Calculated results with some random noise added

| Compound | Space group | Case | Method | Remark | Result |
|---|---|---|---|---|---|
| β-Ga2O3 | C2/m | Si on Ga's site next to interstitial H | approximate DFT-HSE06 | - | (2+/0) charge transition level above the VBM 3.91 eV |
| AlN (aluminum nitride) | - | Va_N-Ge_Al | approximate DFT-HSE06 | Ge_Al–v_N(+4) may not be converged; at or just beyond a band edge in HSE06 | (4+/3+) charge transition level below the CBM 5.82 eV |
| sapphire (alumina) | - | Y_Al-Ti_Al | approximate DFT-HSE06 | - | (2+/+) charge transition level above the VBM 0.05 eV |
| m-hafnium oxide | - | Nb_Hf-Lu_Hf | approximate DFT-HSE06 | - | E_b for Lu_Hf[0] + Nb_Hf[+] -> (Lu_Hf-Nb_Hf)[+] (energy cost of separating the pair) -0.13 eV |
| 4H-silicon carbide | #186 | Be_Si-B_C | approximate DFT-HSE06 | B_C–Be_Si(+3) can rearrange into a lower defect; B_C–Be_Si can rearrange into a lower defect | E_b for B_C[+] + Be_Si[0] + 2 h⁺ -> (B_C-Be_Si)[3+] (energy cost of separating the pair) 3.46 eV |
| monoclinic InGaZnO₄ (IGZO) | #10 | As diffusing interstitially, ordered crystalline, +3 charge state | approximate DFT-r2SCAN | - | E_m along [0 1 0] 1.5 eV |
| InP (indium phosphide) | - | B diffusing interstitially, +3 charge state | approximate DFT-HSE06 | The lowest form's or the saddle's largest moves, in the smaller cell and then in HSE06, add up to over 0.8 Å, so HSE06's value is less sure | 3D migration barrier 1.65 eV |
| α-quartz SiO2 | P3221 | Ge on Si's site next to a vacancy of O | approximate DFT-HSE06 | the host may rearrange around Ge_Si–v_O(-2) | E_b for Ge_Si[−] + Va_O[−] -> (Ge_Si-Va_O)[2−] (energy cost of separating the pair) 2.03 eV |